Output of a DFT surrogate for materials that may not exist (not calculations)

[ML-r2SCAN+rVV10] Cd4Zn11ErTe16(20-3) surface (Cm, monoclinic): surface energy = 0.45 J/m2
[ML-r²SCAN] LiLa3GeS7(10-10) surface (P63, hexagonal): surface energy = 0.68 J/m2
[ML-r²SCAN] Li4Mg2Pt(0001) surface (P-31m, trigonal): surface energy = 0.55 J/m2
[ML-r²SCAN] Zr3Zn11Fe21Cu7(111) surface (Amm2, orthorhombic): surface energy = 1.91 J/m2
[ML-r²SCAN] MgTa2O6 (Pmma), (111) surface: surface energy = 1.13 J/m2
[ML-r²SCAN] Ta5Mo4Mn (C2/m), (001) surface: surface energy = 2.95 J/m2
[ML-r²SCAN] AlSn2P(101) surface (I-42d, tetragonal): surface energy = 0.81 J/m2
[ML-r2SCAN+rVV10] Ca5Y8Zn4O21 (I4/m), (301) surface: surface energy = 1.42 J/m2